Estimates from a network trained on simulations for known or invented materials:

1. Ir₂MnSSe₃ (space group No. 8), at 300 K: ML-DFT (r2SCAN) κ_L (isotopically pure) 6.6 W/(m·K)
2. Ba₇La₂Ni₃O₈S₃ (space group No. 5), at 300 K: ML-DFT (r2SCAN) κ_L (isotopically pure) 1.57 W/(m·K)
3. In₃P₄Sc (space group No. 186), temperature: 300: ML-r2SCAN+rVV10 isotope-pure κ_ph at T = 300 K, averaged over directions (BTE, r2SCAN) 17.5 W/(m·K)
4. MgO₇₂Sr₁₁V₂₄ (space group No. 6): ML-DFT (r2SCAN) isotope-pure κ_ph at T = 300 K, averaged over directions (BTE, r2SCAN) 1.38 W/(m·K)